crystal	space group	system	functional	percentage of the inverse lifetime of heat-carrying phonons due to four-phonon collisions
Ca2 O6 Ru1 Yb1	Fm3̄m, No. 225	temp. 300 K	ML-DFT (r2SCAN)	22
K1 S4 Si1 Y1	P2₁, No. 4	temp. 300 K	ML-DFT (r2SCAN)	11
Ag2 Cs1 P1 S1 Se3	Ama2, No. 40	temp. 300 K	ML-r2SCAN+rVV10	24
I1 O4 Pr3	Cmcm, No. 63	temp. 300 K	ML-DFT (r2SCAN)	12
Al1 K3 O3	Amm2, No. 38	temp. 300 K	ML-DFT (r2SCAN)	22
K3 O1 S3 V1	Cmc2₁, No. 36	temp. 300 K	ML-DFT (r2SCAN)	21
Ag1 Se8 Y5	F4̄3m, No. 216	temp. 300 K	ML-r2SCAN+rVV10	11
Ac2 Ca3 Ge3 La2 Te12	C2/c, No. 15	temp. 300 K	ML-r2SCAN+rVV10	13
Al1 Cd1 Fe1 Mo2 O7	P2/c, No. 13	temp. 300 K	ML-r2SCAN+U	7
Ga2 S3 Se1 Zn1	P1, No. 1	temp. 300 K	ML-DFT (r2SCAN)	7
BaMgMo2O8	R-3	at 300 K	ML-r2SCAN+U	17
Cd1 K1 La1 S3	Cmcm, No. 63	temp. 300 K	ML-r2SCAN+rVV10	20
Bi1 Cl1 Dy1 O4 Sc1	R3c, No. 161	temp. 300 K	ML-DFT (r2SCAN)	9
B1 Cr2 Li1 S5	P1̄, No. 2	temp. 300 K	ML-r2SCAN+rVV10	9
MgNb2F12	P-1	at 300 K	ML-r2SCAN+rVV10	24
Cs3Rb9Sr2S8	C2/c	at 300 K	ML-r2SCAN+rVV10	13
Fe1 O6 Sb1 V1	P4₂nm, No. 102	temp. 300 K	ML-r2SCAN+U	3.4
As6 Cd1 O24 Ti4	R3̄, No. 148	temp. 300 K	ML-DFT (r2SCAN)	23
Ca2 O6 Ru1 Y1	Fm3̄m, No. 225	temp. 300 K	ML-DFT (r2SCAN)	23
C10H26O6P2Sn	P-1	at 300 K	ML-r2SCAN+rVV10	22
As1 Ba1	Pbca, No. 61	temp. 300 K	ML-r2SCAN+rVV10	6
Ba5Au2O8	I4/mmm	at 300 K	ML-DFT (r2SCAN)	14
Ga1 O6 Sr2 V1	Fm3̄m, No. 225	temp. 300 K	ML-DFT (r2SCAN)	16
Nb1 P2 Se8	Cmce, No. 64	temp. 300 K	ML-r2SCAN+rVV10	14
Au2 O8 Sr5	I4/mmm, No. 139	temp. 300 K	ML-DFT (r2SCAN)	10
Ag1 Ga1 O4 Zn2	I4̄2m, No. 121	temp. 300 K	ML-DFT (r2SCAN)	25
Gd3 I3 K1 N1 O2	P1̄, No. 2	temp. 300 K	ML-DFT (r2SCAN)	15
Bi1 O3 Y1	R3c, No. 161	temp. 300 K	ML-DFT (r2SCAN)	11
O11 Pt3 Sn2 Sr3	Ima2, No. 46	temp. 300 K	ML-DFT (r2SCAN)	10
Li3Dy2P7	P-1	at 300 K	ML-r2SCAN+rVV10	7
Ba1 Ni1 O8 S2	R3̄, No. 148	temp. 300 K	ML-r2SCAN+U	11
As2 Ca4 Se1	R3, No. 146	temp. 300 K	ML-r2SCAN+rVV10	6